# Predictions of a model fitted to DFT for possibly hypothetical materials (not simulated directly)

Crystal & Symmetry & Case & Functional & Remark & Result \\
\hline
Cu$_{2}$MgSiS$_{4}$(010) (Pmn2$_{1}$)/Si(111) (Fd-3m) interface & - & - & ML-r²SCAN+rVV10 & this method failed a lab check & work of separation 1.23 J/m² \\
Hf5IrBi2 & P-1 & (11-1) surface & ML-RPBE & - & adsorption energy of CO by RPBE -2.34 eV \\
Hf$_{3}$Si$_{2}$/Cd$_{2}$SeTe(001) Schottky junction & - & - & ML-r2SCAN & - & interface energy 0.22 J/m² \\
ZnPSiO$_{x}$ glass (Zn:P:Si = 46:31:23) & - & - & ML-r²SCAN+rVV10 & a learned potential made the glass & Young's modulus 63 GPa \\
Zn-In-Ga-O glass (cation ratio Zn:In:Ga = 47:36:17) & - & - & ML-r²SCAN+rVV10 & a learned potential made the glass & Young's modulus 101 GPa \\
Sc10Zn15In3Pd2 & Pm & - & ML-r2SCAN & - & formation energy -0.45 eV per atom \\
Ti(0001) on Ti-ended Ti3SiC2(0001) (312 MAX structure) & - & - & ML-r²SCAN+rVV10 & this method failed a lab check & work of separation 4.51 J/m² \\
HfCdAg$_{2}$O$_{4}$ & I-42m, No. 121 & V$_{Hf}^{×}$, Hf-rich limit & ML-r²SCAN+rVV10 & - & formation energy 12.64 eV \\
BiSnSc & Cmcm, No. 63 & (130) surface plane & ML-RPBE & - & adsorption energy of O by RPBE -1.61 eV \\
amorphous As35Ti27P16Te22 & - & - & ML-r²SCAN+rVV10 & a learned potential made the glass & formation energy -0.36 eV/atom \\
IrRh$_{2}$Y$_{2}$Si$_{3}$ & Amm2, No. 38 & - & ML-r2SCAN & - & estimated band gap 0.00 eV \\
single-layer Bi$_{2}$Se$_{3}$/Pd(100) interface & - & - & ML-r²SCAN+rVV10 with HSE06 band edges & this method failed a lab check & electron barrier -0.47 eV \\